Machine-learning estimates, not calculations

At the surrogate HSE06 level, Ca on Hf's site next to interstitial Be in monoclinic HfO2 (P21/c) shows a binding energy for Ca_Hf(-2) + Be_i(0) → Ca_Hf–Be_i(-2) of 0.34 eV.
At the ML-predicted HSE06 level, the N_O-Sc_Ga pair in beta-Ga2O3 (C2/m) shows a binding energy for E_F pinned at mid-gap of -0.35 eV.